| compound | functional | barrier height ΦBn [eV] |
|---|---|---|
| Cu3Au(111) bonded to NaTaO3(010) (orthorhombic perovskite structure) | ML-r²SCAN+rVV10 with HSE06 band edges | 0.7 |
| W(110) bonded to PbWO4(101) (scheelite structure) | ML-r²SCAN+rVV10 with HSE06 band edges | 1.6 |
| Ni(111) bonded to BaO(110) (rock salt structure) | ML-r²SCAN+rVV10 with HSE06 band edges | 0.8 |
| Sr(001) on GeO2(101) (rutile structure) | ML-r²SCAN+rVV10 with HSE06 band edges | 0.2 |
| In(101) bonded to LiCl(001) (rock salt structure) | ML-r²SCAN+rVV10 with HSE06 band edges | 3.6 |
| Mo(110) bonded to BaF2(111) (fluorite structure) | ML-r²SCAN+rVV10 with HSE06 band edges | 2.7 |
| Cd(0001) bonded to SrO(001) (rock salt structure) | ML-r²SCAN+rVV10 with HSE06 band edges | 2.3 |
| W(110) bonded to Li2O(110) (antifluorite structure) | ML-r²SCAN+rVV10 with HSE06 band edges | 2.9 |
| Rh(111) on Y2SiO5(−111) (X2 oxyorthosilicate structure) | ML-r²SCAN+rVV10 with HSE06 band edges | 3.4 |
| Na(110) on TiO2(101) (anatase structure) | ML-r²SCAN+rVV10 with HSE06 band edges | -0.1 |
| Sb(0001) bonded to Hf-terminated SrHfO3(010) (orthorhombic perovskite structure) | ML-r²SCAN+rVV10 with HSE06 band edges | 3.4 |
| Pt3Sn(111) bonded to ZnTiO3(10−14) (ilmenite structure) | ML-r²SCAN+rVV10 with HSE06 band edges | 1.7 |
| Ta(110) bonded to GeO2(0001) (quartz structure) | ML-r²SCAN+rVV10 with HSE06 band edges | 0.7 |
| CoAl(110) bonded to TiO2(001) (brookite structure) | ML-r²SCAN+rVV10 with HSE06 band edges | 0.5 |
| Al(001) on ZrO2(210) (polar orthorhombic hafnia structure) | ML-r²SCAN+rVV10 with HSE06 band edges | 1.3 |
| NiAl(110) bonded to KTaO3(110) (cubic perovskite structure) | ML-r²SCAN+rVV10 with HSE06 band edges | -0.4 |
| Pt(001) bonded to LaPO4(001) (monazite structure) | ML-r²SCAN+rVV10 with HSE06 band edges | 4.2 |
| Hf(0001) on SnO2(110) (rutile structure) | ML-r²SCAN+rVV10 with HSE06 band edges | -0.5 |
| Ir(111) on SrMoO4(001) (scheelite structure) | ML-r²SCAN+rVV10 with HSE06 band edges | 1.4 |
| AgMg(110) bonded to ZnTiO3(0001) (ilmenite structure) | ML-r²SCAN+rVV10 with HSE06 band edges | 0.9 |
| Pd(001) bonded to SnO(001) (litharge structure) | ML-r²SCAN+rVV10 with HSE06 band edges | 0.0 |
| NiAl(110) bonded to Y2SiO5(001) (X2 oxyorthosilicate structure) | ML-r²SCAN+rVV10 with HSE06 band edges | 3.0 |
| Sr(111) bonded to LiYF4(112) (scheelite structure) | ML-r²SCAN+rVV10 with HSE06 band edges | 2.1 |
| Ga(010) on Sn-ended CaSnO3(010) (orthorhombic perovskite structure) | ML-r²SCAN+rVV10 with HSE06 band edges | 1.0 |